Estimates for ideal, clean interfaces

crystal & functional & remark & work of separation [J/m2] \\
\hline
YBO3(100) with a KHgF3(110) overlayer & estimated r²SCAN+rVV10 & - & 1.41 \\
Ti2O3(11-20) with a ZrTe(10-10) overlayer & estimated r²SCAN+rVV10 & - & 0.42 \\
P4/nmm HfSiS(001) on Fd-3m MgCu2(100) & estimated r²SCAN+rVV10 & - & 1.27 \\
LaAsTe(001) with an IrGe4(10-10) overlayer & estimated r²SCAN+rVV10 & this method failed a lab check: work of separation & 1.25 \\
Fm-3m Co(111) on Pm-3n Mo3Ge(100) & estimated r²SCAN+rVV10 & - & 4.12 \\
Gd2Sn2O7(110) with a La2Hf2O7(110) overlayer & estimated r²SCAN+rVV10 & - & 2.45 \\
ZrSe3(001) with a NdCd(111) overlayer & estimated r²SCAN+rVV10 & this method failed a lab check: work of separation & 1.85 \\
Ta2GaC(0001) with a tetragonal MoO2(101) overlayer & estimated r²SCAN+rVV10 & - & 3.84 \\
ScB2(0001) with a LaCu2(10-11) overlayer & estimated r²SCAN+rVV10 & - & 4.36 \\
P4/mmm CoPt(001) on R-3m Y2C(0001) & estimated r²SCAN+rVV10 & - & 3.96 \\
I4/mmm Ba2HfS4(001) on R-3c InF3(10-14) & estimated r²SCAN+rVV10 & - & 1.35 \\
Sb(0001) with a MoB(001) overlayer & estimated r²SCAN+rVV10 & - & 1.4 \\
CuSbS2(001) with a RbLaS2(10-14) overlayer & estimated r²SCAN+rVV10 & - & 0.52 \\
I4/m Nb5Te4(100) on Fm-3m Al(111) & estimated r²SCAN+rVV10 & - & 0.44 \\
Y-ended YB2(0001)/Tl(0001) interface & estimated r²SCAN+rVV10 & this method has passed no lab check, and failed one on pairs that react & 1.6 \\
KSnAs(10-10) with a WC(10-10) overlayer & estimated r²SCAN+rVV10 & this method failed a lab check: work of separation & 1.47 \\
Pm-3m YAg(110) on Cmc21 Ge2ON2(110) & estimated r²SCAN+rVV10 & this method failed a lab check: work of separation & 3.22 \\
Cmce P(010) on Pnma CsPbBr3(010) & estimated r²SCAN+rVV10 & - & 0.28 \\
P63/mmc VP(10-10) on Imma BaAg2(112) & estimated r²SCAN+rVV10 & - & 1.57 \\
KCl(001)/In(101) interface & estimated r²SCAN+rVV10 & this method failed a lab check: a work of adhesion's change between two substrates & 0.24 \\
Hf2S(10-10) with a NiAl(110) overlayer & estimated r²SCAN+rVV10 & - & 2.48 \\
MgPdF6(01-12) with a W2C(111) overlayer & estimated r²SCAN+rVV10 & this method failed a lab check: work of separation & 4.08 \\
Ca3PN(100) with a V3S(100) overlayer & estimated r²SCAN+rVV10 & this method failed a lab check: work of separation & 2.27 \\
B-ended W2B(001)/Pd(111) interface & estimated r²SCAN+rVV10 & this method has passed no lab check, and failed one on pairs that react & 4.35 \\